Surrogate-model predictions

Formula, Case, Method, Binding energy (positive if they attract) (Mg_Zr(0) + O_i(+1) → Mg_Zr–O_i(+1)) [eV]
monoclinic ZrO2, magnesium atom occupying a zirconium lattice site complexed with the oxygen self-interstitial, estimated HSE06 hybrid DFT, 1.31